Predictions of a model fitted to DFT for materials that may not exist.

We ran ML-HSE06 on Ba2SrPoO5 (I4/mcm, No. 140) and found that its heat of formation is -2.10 eV per atom.

When SrMgSnO4 (Pmc21) is calculated with ML-r2SCAN+rVV10, the heat of formation is -2.63 eV per atom.

We ran ML-r2SCAN on Al4SeS8 (F-43m, No. 216) and found that its heat of formation is -0.80 eV per atom.

We ran ML-r2SCAN on SrRh2S4 (P21/m, No. 11) and found that its heat of formation is -1.10 eV per atom.

When MnBi2TiO6 (R-3, No. 148) is calculated with ML-r2SCAN+U, the heat of formation is -2.07 eV per atom.

We ran ML-PBEsol on ScPd8Te2 (Immm, No. 71) and found that its heat of formation is -0.47 eV per atom.

We ran ML-r2SCAN on La6CoNi2Ru (R3) and found that its heat of formation is -0.13 eV per atom.

We ran ML-r2SCAN on ScSn4Ge3Ir3Ru4 (P2/m, No. 10) and found that its heat of formation is -0.36 eV per atom.